Machine-learning estimates, not calculations

compound	theory	remark	result
cubic YbHg (100) on top of hexagonal CdS (10-10)	ML-predicted r2SCAN+rVV10	this method failed a lab check: work of separation	work of separation (WoS) 1.61 J m-2
tetragonal NdOBr (001) on top of anti-K2NiF4-type Ca4P2O (001)	ML-predicted r2SCAN+rVV10	-	work of separation (WoS) 0.28 J m-2
film of Pd (001) on paratellurite-structured TeO2 (101)	ML-predicted r2SCAN+rVV10	this method failed a lab check: a work of adhesion's change between two substrates	interfacial cleavage energy 1.11 J m-2
cubic Nb3Sn (111) on top of t-ZrO2 (101)	ML-predicted r2SCAN+rVV10	this method failed a lab check: work of separation	work of separation (WoS) 1.78 J m-2
orthorhombic LaAsTe (001) on top of hexagonal LaSeF (10-10)	ML-predicted r2SCAN+rVV10	-	work of separation (WoS) 0.67 J m-2
tetragonal ZrAl3 (001) on top of cubic Co2MnSi (110)	ML-predicted r2SCAN+rVV10	-	work of separation (WoS) 3.52 J m-2
tetragonal CoPt (001) on top of hexagonal NdGa2 (0001)	ML-predicted r2SCAN+rVV10	-	work of separation (WoS) 4.04 J m-2
hexagonal NiAs (10-10) on top of orthorhombic In4Te3 (010)	ML-predicted r2SCAN+rVV10	this method failed a lab check: work of separation	work of separation (WoS) 0.41 J m-2